YNiPd2Ga4 (R-3m) by ML-r2SCAN meta-GGA → estimated VBM–CBM gap 0.00 eV